Rough figures, taken from calculations and perturbed at random.

For the segregation energy (from the interior of Si0.5Ge0.5) of the oxygen interstitial defect at the interface formed by Si0.5Ge0.5 on the (111) face of silicon (0.65×10¹⁴ per cm²) (remark: the alloy is an ordered stand-in), approximate r²SCAN yields about 0.02 eV.
What does approximate r²SCAN give for the segregation energy (from the interior of Si) of Br as an interstitial at the interface of Si0.5Ge0.5 on Si(111) (0.65×10¹⁴ per cm²) (remark: another sort of site lies lower; the alloy is an ordered stand-in)? -0.3 eV.
With exchange and correlation described by approximate r²SCAN, the segregation energy (from the interior of GaN) for Sn incorporated on Ga or In sites at the In0.25Ga0.75N/GaN(0001) heterojunction interface (0.95×10¹⁴ per cm²) is -0.3 eV.
Approximate r²SCAN predicts the segregation energy (from the interior of Si0.75Ge0.25) for Li as an interstitial at the interface of Si on Si0.75Ge0.25(001) (0.83×10¹⁴ per cm²) (remark: the alloy is an ordered stand-in) to be about 0.01 eV.
For substitutional In on Ge or Si sites at the Si0.5Ge0.5/Si(110) interface (0.6×10¹⁴ per cm²) (remark: the alloy is an ordered stand-in), the segregation energy (from the interior of Si0.5Ge0.5) expected from approximate r²SCAN is 0.0 eV.
The segregation energy (from the interior of Ge) obtained with approximate r²SCAN for the Ge/Si0.25Ge0.75(001) heterojunction with an interfacial Ge or Si atom replaced by B (0.79×10¹⁴ per cm²) (remark: the alloy is an ordered stand-in) is about 0.0 eV.
Approximate r²SCAN | B in place of Al or Ga at the interface of AlAs on GaAs(001) (0.78×10¹⁴ per cm²) | segregation energy (from the interior of GaAs) | about 0.03 eV
With exchange and correlation described by approximate r²SCAN, the segregation energy (from the interior of In0.5Ga0.5P) for beryllium incorporated on aluminum, gallium or indium sites at the interface between In0.5Al0.5P and the In0.5Ga0.5P(001) substrate (0.78×10¹⁴ per cm²) is 0.01 eV.
Based on approximate r²SCAN, the segregation energy (from the interior of GaN) for Cd incorporated on Al or Ga sites at the Al0.25Ga0.75N/GaN(0001) heterojunction interface (2.85×10¹⁴ per cm²) is estimated at about -0.02 eV.
